- CdCu2SiTe4 in #121, Li dopant on a Cd site (Li(Cd)), under the most favorable growth conditions for the defect: ML-r2SCAN+rVV10 with HSE06 band edges (remark: further charges may be stable) ΔHf (EF = E_VBM + Eg/2) -0.11 eV
- In2ZnSiAs4 in #82, Si self-interstitial (Si(i)), under the most favorable growth conditions for the defect: ML-r2SCAN with HSE06 band edges (remark: further charges may be stable) ΔHf (EF = E_VBM + Eg/2) 3.18 eV
- Ca6Mg5Zn9O20 in C2, O vacancy, in the growth that favours it most: ML-r2SCAN with HSE06 band edges (remark: further charges may be stable) ΔHf (EF = E_VBM + Eg/2) 0.89 eV
- ordered In0.25Al0.75Sb in #215, C dopant on a Sb site (C(Sb)), under the most favorable growth conditions for the defect: ML-r2SCAN+rVV10 with HSE06 band edges (remark: further charges may be stable) ΔHf (EF = E_VBM + Eg/2) 1.72 eV
- ordered ZnTe0.875S0.125 in #216, Au dopant on a S site (Au(S)), under the most favorable growth conditions for the defect: ML-r2SCAN+rVV10 with HSE06 band edges (remark: further charges may be stable) ΔHf (EF = E_VBM + Eg/2) 1.10 eV
- SrGa2As2 in P2/m, Si on As's site, in the growth that favours it most: ML-r2SCAN with HSE06 band edges (remark: further charges may be stable) ΔHf (EF = E_VBM + Eg/2) 0.26 eV
- Sr2AlGeP in P21/m, Ho on Sr's site, in the growth that favours it most: ML-r2SCAN+rVV10 with HSE06 band edges (remark: further charges may be stable) ΔHf (EF = E_VBM + Eg/2) 0.81 eV
- SrTe2O5 in #60, Sr vacancy (V(Sr)), under the most favorable growth conditions for the defect: ML-r2SCAN with HSE06 band edges (remark: further charges may be stable) ΔHf (EF = E_VBM + Eg/2) 1.10 eV
- CaGeSiO5 in #15, Nd dopant on a Ca site (Nd(Ca)), under the most favorable growth conditions for the defect: ML-r2SCAN with HSE06 band edges (remark: further charges may be stable) ΔHf (EF = E_VBM + Eg/2) -0.21 eV
- Bi4Mg5Ba in #164, Er dopant on a Bi site (Er(Bi)), under the most favorable growth conditions for the defect: ML-r2SCAN+rVV10 with HSE06 band edges (remark: further charges may be stable) ΔHf (EF = E_VBM + Eg/2) 2.49 eV
- NaScS2 in R-3m, P on S's site: an ML model of the study of a defect (r2SCAN+rVV10, against HSE06's band edges, with one trapped carrier's self-interaction removed) (remark: further charges may be stable) E_form (mid-gap Fermi level, growth conditions favoring the defect) 1.26 eV
- La3Ga5O12 in Ia-3d, Mg on La's site: an ML model of the study of a defect (r2SCAN, against HSE06's band edges, with one trapped carrier's self-interaction removed) (remark: further charges may be stable) E_form (mid-gap Fermi level, growth conditions favoring the defect) 1.68 eV
- Sr4At7Br in P4bm, At vacancy, in the growth that favours it most: ML-r2SCAN+rVV10 with HSE06 band edges (remark: further charges may be stable) ΔHf (EF = E_VBM + Eg/2) 0.38 eV
- 1:2 ordered perovskite Nb2MgBa3O9, La dopant on a Ba site (La(Ba)), under the most favorable growth conditions for the defect: ML-r2SCAN with HSE06 band edges (remark: further charges may be stable) ΔHf (EF = E_VBM + Eg/2) -1.54 eV
- Cu2GeS3 in #9, H interstitial (H(i)): an ML model of the study of a defect (r2SCAN+rVV10, against HSE06's band edges) (remark: further charges may be stable) E_form (mid-gap Fermi level, growth conditions favoring the defect) 1.71 eV
- BiMgBaF in #129, Li dopant on a Mg site (Li(Mg)): an ML model of the study of a defect (r2SCAN+rVV10, against HSE06's band edges) (remark: further charges may be stable) E_form (mid-gap Fermi level, growth conditions favoring the defect) -0.09 eV
- ZnGeAs2 in #122, N dopant on a Ge site (N(Ge)), under the most favorable growth conditions for the defect: ML-r2SCAN+rVV10 with HSE06 band edges (remark: further charges may be stable) ΔHf (EF = E_VBM + Eg/2) 2.86 eV
- C12H18O7 in #2, H self-interstitial (H(i)), under the most favorable growth conditions for the defect: ML-r2SCAN with HSE06 band edges (remark: further charges may be stable) ΔHf (EF = E_VBM + Eg/2) 1.51 eV
- chalcopyrite BeGeP2, Be on the Ge site (Be(Ge)), under the most favorable growth conditions for the defect: ML-r2SCAN with HSE06 band edges (remark: further charges may be stable) ΔHf (EF = E_VBM + Eg/2) 0.76 eV
- Cd2SiGeSb2As2 in P212121, Ge on Cd's site, in the growth that favours it most: ML-r2SCAN+rVV10 with HSE06 band edges (remark: further charges may be stable) ΔHf (EF = E_VBM + Eg/2) 1.26 eV
- ordered Zr0.75Ti0.25O2 in #121, F interstitial (F(i)): an ML model of the study of a defect (r2SCAN, against HSE06's band edges, with one trapped carrier's self-interaction removed) (remark: further charges may be stable) E_form (mid-gap Fermi level, growth conditions favoring the defect) 1.75 eV
- SnSrNaH6F2 in #36, Zr dopant on a Sr site (Zr(Sr)), under the most favorable growth conditions for the defect: ML-r2SCAN with HSE06 band edges (remark: further charges may be stable) ΔHf (EF = E_VBM + Eg/2) 2.40 eV
- SrNi2O3 in #44, Ni on the Sr site (Ni(Sr)), under the most favorable growth conditions for the defect: ML-r2SCAN with HSE06 band edges (remark: further charges may be stable) ΔHf (EF = E_VBM + Eg/2) 1.62 eV
- perovskite LuLaO3, Zr dopant on a Lu site (Zr(Lu)), under the most favorable growth conditions for the defect: ML-r2SCAN with HSE06 band edges (remark: further charges may be stable) ΔHf (EF = E_VBM + Eg/2) -1.21 eV